Surrogate-model predictions

{"formula": "GaP", "sg": "F-43m", "case": "interstitial Ge diffusion, zinc-blende, charge +1", "xc": "surrogate r2SCAN", "migration enthalpy [eV]": 0.95}
{"formula": "In2O3", "case": "interstitial Lu atom in the +3 charge state, bixbyite", "xc": "estimated r2SCAN", "long-range migration barrier [eV]": 1.81}
{"formula": "4H-SiC", "case": "substitutional N on the Si sublattice diffusing with a Si vacancy in the 0 charge state", "xc": "ML-HSE06", "migration enthalpy [eV]": 7.09}
{"formula": "tetragonal ZrO2", "case": "+3 state of interstitially diffusing Cr", "xc": "surrogate r2SCAN", "rate-limiting migration barrier [eV]": 2.35}